Machine-learning estimates for known or invented materials (not simulated directly)

Calculations on MnNi5P (space group P4/mmm) with ML-r2SCAN yield a 44 component of the elastic stiffness tensor in Voigt notation of 100.3 GPa.
With ML-r2SCAN+rVV10, we obtain for Y3SbSe2 (space group P-3m1) a 44 component of the elastic stiffness tensor in Voigt notation of 66.1 GPa.
Calculations on MgCaPd2In4 (space group Amm2) with ML-r2SCAN yield a 44 component of the elastic stiffness tensor in Voigt notation of 27.0 GPa.
Calculations on Co2Ag5 (space group C2/m) with ML-r2SCAN yield a 44 component of the elastic stiffness tensor in Voigt notation of 46.5 GPa.
Calculations on zinc metatitanate (space group R-3c) with ML-r2SCAN yield a 44 component of the elastic stiffness tensor in Voigt notation of 104.6 GPa.
Calculations on K3Mg2Mn2Se2O12 (space group C2) with ML-r2SCAN+U yield a 44 component of the elastic stiffness tensor in Voigt notation of 26.2 GPa.
Calculations on YSc7Zn4Se4 (space group P6_3/mmc) with ML-r2SCAN yield a 44 component of the elastic stiffness tensor in Voigt notation of 48.6 GPa.
Calculations on La5Ti5Ni6Mo4 (space group C2/m) with ML-r2SCAN yield a 44 component of the elastic stiffness tensor in Voigt notation of 31.9 GPa.